amorphous Ga27S73 was studied in ML-r2SCAN (remark: a learned potential made the glass), where its static dielectric constant equals 8.2.